Estimates, from a fitted model

Table. ML-estimated fusion temperature [K].
K2NdBr5 is 859
Na8GeS6 is 1113
orthorhombic LaCs2 (Imma, orthorhombic) is 498
cubic Ca7Os3 (Fm-3m, cubic) is 1248
BaLaCl5 is 1062
OsSi2 is 1932
BaIn4 is 965
In2Se1.1Te1.9 is 1020
Yb3Te4 is 1668
ErDy2 is 1627
CaMn3Ge3 is 1269
TlSe3 is 648
Na2LiBH6 is 680
GdO2 is 2426
TlRhS2 is 1228
Li2BaSiS4 is 1467
SrY2Se4 is 1776
Sb2TiO7 is 1584
Cs9Sb2As is 797
Dy6PtS10 is 1771
Zn2Si is 991
Pd3Bi is 1260
Rb3N is 573
CsAg2Br3 is 623
Na3LaCl6 is 854
Tm26In9Os8 is 1589
Rb3Au2Bi5S10 is 1030
CsAsO3 is 887
CdGaTeP is 1223
P21/c Pr2C2O7 is 1483
Ca2Co4GaP5 is 1473
SrNaSbSe3 is 990